Estimated by a model fitted to DFT

Task: estimate the ML-HSE06 hybrid DFT result for a Sr–Sb defect pair (Sr_La–Sb_La) in A-type lanthanum oxide (remark: shallow levels aren't counted).
Answer: transition level ε(+1/-1) measured from the VBM 3.05 eV

Q: What does ML-estimated HSE06 hybrid DFT give for an O–F defect pair (O_Ti–F_O) in rutile titanium dioxide in P4_2/mnm, No. 136 (remark: shallow levels aren't counted)?
A: The transition level ε(+3/+2) measured from the VBM is 0.85 eV.

Q: What does estimated HSE06 hybrid DFT give for a Mn–Zn defect pair (Mn_i–Zn_Zr) in baddeleyite (zirconia) (remark: shallow levels aren't counted)?
A: The transition level ε(+2/+1) measured from the VBM is 1.8 eV.

Task: estimate the estimated HSE06 hybrid DFT result for a Te–Br defect pair (Te_Si–Br_Si) in diamond cubic silicon (remark: shallow levels aren't counted).
Answer: transition level ε(+2/+1) measured from the VBM 0.48 eV